Cl on O's site in Ra5Pt2O9 [P21/m] was studied in ML-r2SCAN with HSE06 band edges (remark: further charges may be stable), where its transition level above valence band (+1/0) equals 1.42 eV. a film of tetragonal PdSe(001) on orthorhombic PdSe$_{2}$(001) was studied in ML-r2SCAN+rVV10 with HSE06 band edges, where its valence offset (film less substrate) equals -0.30 eV.